# Predictions of a model fitted to DFT for known or invented materials

Formula, Space group, System, Theory, Remark, Result
Zr9V2Hg3N4O32, P1, -, ML-r2SCAN+U, without LO-TO splitting, highest zone-center phonon 1315 cm⁻¹
amorphous Si53B35P9Na3 oxide, -, -, ML-r²SCAN, a learned potential made the glass, static dielectric constant 3.92
interface of In0.75Al0.1875Ga0.0625As with AlAs0.375Sb0.625 on AlSb(001), -, -, ML-HSE06 + spin-orbit coupling, this method failed a lab check, hole barrier from the first layer into the second -0.06 eV
crystalline Zr3WN4 deposited on HfSiO4, -, -, ML-r²SCAN, a learned potential made the glass, unrelaxed work of separation 0.92 J/m²
Ta2Ba2O7, "Cmc21, No. 36", Ta-site W, ML-HSE, further charges may be stable, transition level above valence band (+1/0) 3.69 eV
Os(0001) on RhSi(110) (FeSi structure), -, -, ML-r2SCAN+rVV10, this method failed a lab check, work of separation 4.02 J/m²
TaTiSbO6, "P-1, No. 2", -, ML-HSE, -, predicted band gap 3.69 eV
SnTiO4 (010) surface, "Cmmm, No. 65", -, ML-r²SCAN, -, adsorption energy of O by r2SCAN 3.18 eV
"a-SiO2–MgO (93 mol% SiO2, 7 mol% MgO)", -, -, ML-r2SCAN+rVV10, a learned potential made the glass, density 2.27 g/cm³
TlAgSe2O8, "C2/m, No. 12", -, ML-r²SCAN, -, electron effective mass 0.47 electron masses
amorphous Ta54Sb17Bi9S20, -, -, ML-r2SCAN with HSE06's shift, a learned potential made the glass; this method failed a lab check, predicted Tauc gap 2.13 eV
AuCa6N3, "P21/m, No. 11", "neutral missing N atom, at the N-rich extreme", ML-r²SCAN, -, formation energy 2.23 eV
Cm InGa3N4(010) [wurtzite (11-20)] on I222 Ag2BaSnS4(001), -, -, ML-r2SCAN+rVV10 with HSE06 band edges, -, valence offset (film less substrate) -1.19 eV
interface of K0.5Ag0.5NbO3 with LaScO3 on Ba0.5Pb0.5TiO3(001), -, -, an ML model of a dielectric-dependent hybrid + spin-orbit coupling, this method failed a lab check, electron barrier from the first layer into the second 3.21 eV
PtPdZr12Se2S2, "P-62m, No. 189", -, ML-r²SCAN, -, formation energy -0.97 eV per atom
Ga2MgTe2Se2, "C2, No. 5", at a temperature of 300 K, ML-r2SCAN+rVV10, -, isotopically pure lattice thermal conductivity 5.7 W/(m K)